Q: What does ML-r2SCAN+rVV10 give for TaNTe(101̄4) surface (space group R3̄m)?
A: The specific surface energy is 0.4 J/m².

Task: estimate the ML model of a learned potential result for amorphous silicon titanium oxynitride (Si₀.₆₁Ti₀.₃₉O₁.₃₈₁N₀.₄₁₃).
Answer: specific mass 3.0 g/cm3